Machine-learning estimates, not calculations

α-aluminium oxide (space group R3̄c), F on the O site neighboring K on the Al site; estimated HSE (remark: shallow levels aren't counted); transition level above valence band (0/-1) 1.53 eV